Rough figures, taken from calculations and perturbed at random.

With approximate r²SCAN, the lowest site segregation energy ΔE_seg for the Ni impurity in HCP Co at T = 700 K is 0.1 eV.
Result for the tungsten–hydrogen complex (W_Hf–H_i) in monoclinic hafnium oxide (P21/c, no. 14), approximate HSE level, binding energy Eb for (W_Hf–H_i)^2+ from W_Hf^+ + H_i^+ (energy released on pairing): -0.08 eV.
Result for the cubic Y3Al5O12 (110)/rhombohedral CsGeI3 (11-20) interface, approximate r2SCAN+rVV10 with HSE06 band edges level, valence band offset ΔEv (positive if lower in CsGeI3): about -1.9 eV.
Going by approximate r²SCAN, the energy of segregation to the interface from within Si0.75Ge0.25 for substitutional B on Ge or Si sites at the Si0.75Ge0.25/Si(110) interface (sheet concentration of 1.19×10¹⁴ atoms/cm²) (remark: the alloy is an ordered stand-in) should be about 0.1 eV.
Evaluating the binding energy Eb for neutral pair from neutral constituents (energy released on pairing) for the nitrogen–oxygen complex (N_S–O_S) in 2H-molybdenum disulfide (P63/mmc, no. 194) (remark: N_S–O_S(0) has its parts in two layers) with approximate HSE gives 0.0 eV.
For substitutional Be on Ge or Si sites at the Si0.5Ge0.5/Si(001) interface (sheet concentration of 1.69×10¹⁴ atoms/cm²) (remark: the alloy is an ordered stand-in), the approximate HSE energy of segregation to the interface from within Si0.5Ge0.5 is about 0.10 eV.
For the binding energy Eb for neutral pair from neutral constituents (energy released on pairing) of the fluorine–hydrogen complex (F_O–H_i) in alpha-quartz silica (remark: the host may rearrange around F_O(0)), approximate HSE yields about 4.45 eV.
The predicted barrier height ΦBn for the interface between Pt2Si and Ga2AsSb (110) (remark: this method failed a lab check: a barrier's change between two contacts on one III–V crystal; this method failed a lab check: a barrier's change between two nitrides or other such compounds on Si or Ge), using approximate r2SCAN with HSE06 band edges, is 0.17 eV.
The table lists the approximate r²SCAN max. ETS over solute jumps for Pt migration by the vacancy mechanism in Ti (P63/mmc, hcp, on Ti's site, paired with a vacancy of Ti) as about 0.72 eV.
Using approximate r2SCAN+rVV10, we find that the interface separation energy for hexagonal Nb4AlC3 (0001) on tetragonal PaAs2 (001) is 3.32 J m-2.
Our approximate r²SCAN estimate of the (−/0) acceptor level above the valence band for the titanium–yttrium complex (Ti_Al–Y_Al) in aluminum nitride is about 4.68 eV.
The predicted barrier height ΦBn for Fm-3m VH2(111) on Cmce Bi2TeO6(111) (remark: this method failed a lab check: a barrier's change between two metals on one substrate), using approximate r2SCAN+rVV10 with HSE06 band edges, is 0.24 eV.
Approximate r²SCAN predicts the max. ETS over solute jumps for diffusion of oxygen-site nitrogen via oxygen vacancies in θ-alumina (singly positive) to be 2.4 eV.
Checked the approximate r²SCAN binding energy Eb for (La_Al–Zr_Al)^+ from La_Al^0 + Zr_Al^+ (energy released on pairing) for the lanthanum–zirconium complex (La_Al–Zr_Al) in sapphire (alumina) and got about 0.51 eV.
As for the copper interstitial at the interface between Al0.25Ga0.75As and the GaAs(001) substrate (sheet concentration of 1.56×10¹⁴ atoms/cm²), the energy of segregation to the interface from within GaAs with approximate HSE comes out at -0.05 eV.
